AlP$_{0.0625}$As$_{0.9375}$/aluminum phosphide grown on GaAs(001) | ML-HSE06 + SOC (remark: this method failed a lab check) | hole barrier from the first layer into the second: 0.32 eV